Machine-learning estimates, not calculations

rutile TiO2, nearest-neighbour pair of Cu on the Ti sublattice and a single Fe interstitial | ML-estimated HSE06 | fixed-charge binding energy for Cu_Ti(0) + Fe_i(+3) → Cu_Ti–Fe_i(+3) 0.74 eV
rutile GeO2, nearest-neighbor pair of a Mn_i interstitial and a H interstitial | surrogate HSE06 | reaction energy gain for H_i(+1) + Mn_i(0) → H_i–Mn_i(+1) 0.57 eV
bulk hexagonal BN, Be_B-S_N pair | ML-predicted HSE06 | Fermi-level-dependent binding energy at the conduction band's bottom 0.81 eV
rhombohedral perovskite LaAlO3, complex of Se on the O sublattice and Re at a site normally held by La at nearest-neighbour separation | ML-HSE06 | energy released by the reaction Re_La(-2) + Se_O(0) → Re_La–Se_O(-2) 1.11 eV
Hf0.5Zr0.5O2 in hafnia's polar orthorhombic form, with Hf and Zr in alternate (001) planes, Al on Zr's site next to B on Zr's site | ML-estimated HSE06 | binding energy (positive if they attract) (Al_Zr(-1) + B_Zr(-3) → Al_Zr–B_Zr(-4)) 0.11 eV
3C-SiC, Li interstitial beside Al substituting for Si | surrogate HSE06 | pair binding energy (Al_Si(-1) + Li_i(+1) → Al_Si–Li_i(0)) 0.66 eV
cubic Y2O3, La_Y-P_O complex | estimated HSE06 | binding energy when E_F lies at mid-gap 0.17 eV
α-quartz SiO2, first-neighbour pair formed by a single Cu interstitial and one Cu atom in an interstitial position | ML-estimated HSE06 | complex binding energy for total charge +3 -1.39 eV
monoclinic HfO2, single Nb atom replacing Hf and In on the Hf sublattice side by side | ML-estimated HSE06 | binding energy (positive if they attract) (In_Hf(-1) + Nb_Hf(+1) → In_Hf–Nb_Hf(0)) 0.34 eV
hexagonal La2O3, Ni_i defect adjacent to a single Na interstitial | ML-HSE06 | stabilization energy of the pair in Na_i(+1) + Ni_i(+2) → Na_i–Ni_i(+3) -0.1 eV
α-Al2O3, Sb on the Al sublattice next to the Li_Al substitutional defect | ML-predicted HSE06 | reaction energy gain for Li_Al(-2) + Sb_Al(0) → Li_Al–Sb_Al(-2) 0.33 eV
baddeleyite (ZrO2), W-on-Zr substitution in the first coordination shell of one Mn atom in an interstitial position | surrogate HSE06 | energy gain upon W_Zr(+1) + Mn_i(+1) → W_Zr–Mn_i(+2) 0.39 eV
wurtzite AlN (space group P63mc), As on N's site next to a vacancy of N | surrogate HSE06 | defect-pair binding energy for As_N(+1) + v_N(+1) → As_N–v_N(+2) 0.45 eV
β-Ga2O3 (space group C2/m, no. 12), interstitial vanadium atom neighboring C incorporated on the Ga sublattice | ML-HSE06 hybrid DFT | pair binding energy (positive means attraction) for neutral pair from neutral constituents 1.87 eV
diamond cubic Si, Al_Si-Au_Si pair | ML-predicted HSE06 | binding energy (positive if they attract) (Al_Si(-1) + Au_Si(0) → Al_Si–Au_Si(-1)) 0.71 eV
sinoite (Si<sub>2</sub>N<sub>2</sub>O), Ti-on-Si substitution next to interstitial vanadium | estimated hybrid DFT (HSE06) | binding energy (positive if they attract) (Ti_Si(0) + vanadium_i(+2) → Ti_Si–vanadium_i(+2)) 0.57 eV
ZB GaAs, C on As's site next to Ti on Ga's site | ML-predicted HSE06 | energy lowering upon pairing, C_As(-1) + Ti_Ga(0) → C_As–Ti_Ga(-1) 0.07 eV
fluorite CeO2, Ga_Ce substitution paired with a Sc_Ce substitution | ML-estimated HSE06 | binding energy (positive if they attract) (Fermi level at mid-gap) 0.21 eV
zinc-blende ZnS (space group F-43m), Be on Zn's site next to Nb on Zn's site | estimated HSE06 | energy gain upon Be_Zn(0) + Nb_Zn(+1) → Be_Zn–Nb_Zn(+1) 0.13 eV
bixbyite In2O3, S on O's site next to interstitial H | ML-predicted HSE06 | pair binding energy (S_O(+4) + H_i(+1) → S_O–H_i(+5)) -1 eV
β-Si3N4 (space group P63/m), complex of Al on the Si site and Te substituting for N | ML-predicted HSE06 | charge-neutral pair binding energy 5.15 eV
wurtzite ZnO, substitutional Na on the Zn sublattice next to interstitial Mn | ML-HSE06 | binding energy in the neutral charge state 3.01 eV
HfSiO4 (space group I41/amd), complex of F at an O site and In substituting for Si | ML-HSE06 | binding energy of the complex formed via F_O(+1) + In_Si(0) → F_O–In_Si(+1) 0.84 eV
wurtzite GaN, 1NN complex of P at a site normally held by N with Y substituting for Ga | ML-HSE06 | defect-pair binding energy for P_N(+1) + Y_Ga(0) + 4 h⁺ → P_N–Y_Ga(+5) 0.24 eV
SiGe, ordered as zinc blende (the real alloy is random), Co_i defect as a nearest neighbour of a single K interstitial | ML-HSE06 | binding energy with the Fermi level at the valence band's top -0.18 eV
2H-WS2 (space group P63/mmc), Te-on-S substitution next to the Ge-on-W substitution | estimated HSE06 | binding energy for all-neutral constituents 0.14 eV
zinc-blende AlAs (space group F-43m), Cu_Al-F_As pair | ML-predicted HSE06 | binding energy (positive if they attract) (Cu_Al(-2) + F_As(+2) → Cu_Al–F_As(0)) 2.24 eV